Neural-network predictions for known or invented materials (not simulated directly).

Crystal & Space group & Functional & Free-carrier plasma frequency [eV] \\
\hline
Al$_{12}$Ir$_{6}$Ca & R-3m, no. 166 & ML-r2SCAN & 3.11 \\
Mg2RhGe & P63/mmc & ML-r2SCAN & 5.07 \\
Cu$_{9}$FeZr$_{4}$La$_{2}$Si$_{3}$ & P3, no. 143 & ML-r2SCAN & 1.77 \\
Sr$_{6}$Zn$_{5}$Cu$_{3}$Ge$_{8}$Pd$_{4}$ & P-6m2, no. 187 & ML-r2SCAN & 3.86 \\